Neural-network predictions for real and hypothetical materials

compound, space group, case, theory, energy to exchange two nearby atoms [eV]
ZnTiO3, R-3, "Zn and Ti on each other's sites, charge: 0", ML-DFT (r2SCAN), 1.1